These calculated values have been blurred a little, so none is exact

{"compound": "tetragonal rutile tin dioxide", "system": "complex of Ta replacing Sn and Zn replacing Sn", "method": "approximate hybrid DFT (HSE06)", "transition level ε(+/0) measured down from the CBM [eV]": 2.52}
{"compound": "ordered Hf0.5Zr0.5O2", "space_group": "Pc", "system": "complex of Ga replacing Hf and N replacing O, atomically ordered alloy", "method": "approximate hybrid DFT (HSE06)", "complex binding energy (neutral pair from neutral constituents, positive if bound) [eV]": 2.51}
{"compound": "indium phosphide (InP)", "system": "complex of antisite P on the In sublattice and Se replacing P", "method": "approximate hybrid DFT (HSE06)", "complex binding energy (P_In⁰ + Se_P⁺ ⇌ (P_In–Se_P)⁺, positive if bound) [eV]": 0.91}
{"compound": "o-hafnia", "space_group": "Pca21", "system": "complex of C replacing O and Sr replacing Hf", "method": "approximate hybrid DFT (HSE06)", "transition level ε(0/-) measured from the VBM [eV]": 3.63}
{"compound": "4H-SiC", "space_group": "P63mc", "system": "Si on C's site next to interstitial O", "method": "approximate hybrid DFT (HSE06)", "remark": "the host may rearrange around Si_C–O_i(+4); Si_C–O_i(+4) may not be converged", "complex binding energy (p-type limit, E_F = E_v, positive if bound) [eV]": 3.34}
{"compound": "α-quartz SiO2", "space_group": "P3221", "system": "C on O's site next to interstitial Li", "method": "approximate hybrid DFT (HSE06)", "remark": "C_O–Li_i(+1) is lower with its parts further apart", "transition level ε(+/0) measured from the VBM [eV]": 3.22}
{"compound": "Al", "space_group": "Fm-3m", "system": "He migration by the interstitial mechanism, fcc", "method": "approximate DFT (r2SCAN)", "3D migration barrier [eV]": 0.12}
{"compound": "molybdenite (molybdenum disulphide)", "space_group": "P63/mmc", "system": "complex of C replacing S and F replacing S", "method": "approximate hybrid DFT (HSE06)", "remark": "at or just beyond a band edge in HSE06", "transition level ε(2-/3-) measured from the VBM [eV]": 1.64}
{"compound": "silicon (Si)", "system": "complex of a substitutional Sb impurity and a F interstitial", "method": "approximate hybrid DFT (HSE06)", "complex binding energy (Sb_Si⁺ + F_i⁻ ⇌ (Sb_Si–F_i)⁰, positive if bound) [eV]": 0.77}
{"compound": "β-gallium(III) oxide", "space_group": "C2/m", "system": "complex of Al replacing Ga and N replacing O", "method": "approximate hybrid DFT (HSE06)", "remark": "Al_Ga–N_O(+4) has rearranged away from the named sites; Al_Ga–N_O(+3) has rearranged away from the named sites; the host may rearrange around Al_Ga–N_O(+4)", "transition level ε(4+/3+) measured down from the CBM [eV]": 3.44}
{"compound": "anatase (titanium dioxide)", "system": "complex of N replacing O and Y replacing Ti", "method": "approximate hybrid DFT (HSE06)", "remark": "N_O–Y_Ti(+6) may not be converged; the host may rearrange around N_O–Y_Ti(+6); the host may rearrange around N_O(+7); N_O(+7) may not be converged", "complex binding energy (N_O⁷⁺ + Y_Ti⁻ ⇌ (N_O–Y_Ti)⁶⁺, positive if bound) [eV]": 0.39}
{"compound": "wurtzite AlN", "space_group": "P63mc", "system": "interstitial N next to interstitial N", "method": "approximate hybrid DFT (HSE06)", "complex binding energy (N_i⁻ + N_i⁰ ⇌ (N_i–N_i)⁻, positive if bound) [eV]": 1.25}